- non-crystalline Ga$_{8}$Te$_{76}$S$_{16}$: ML-r2SCAN+rVV10 (remark: a learned potential made the glass) density 5.3 g/cm3
- amorphous Ca54Al33Zr13 oxide: ML-r2SCAN+rVV10 (remark: a learned potential made the glass) density 3.3 g/cm3
- non-crystalline (HfO$_{2}$)$_{0.554}$(SiO$_{2}$)$_{0.316}$(Ta$_{2}$O$_{5}$)$_{0.09}$(Al$_{2}$O$_{3}$)$_{0.04}$: ML-r2SCAN+rVV10 (remark: a learned potential made the glass) density 6.7 g/cm3
- amorphous Fe74W26 oxide: ML-r2SCAN+rVV10 (remark: a learned potential made the glass) density 5.6 g/cm3